Calculated results with some random noise added

{"formula": "argutite (GeO2)", "case": "substitutional N on the O site in the first coordination shell of Si on the Ge sublattice", "xc": "approximate HSE06", "remark": "N_O–Si_Ge(+5) may not be converged; N_O–Si_Ge(+4) has rearranged away from the named sites", "transition level below conduction band (+5/+4) [eV]": 3.48}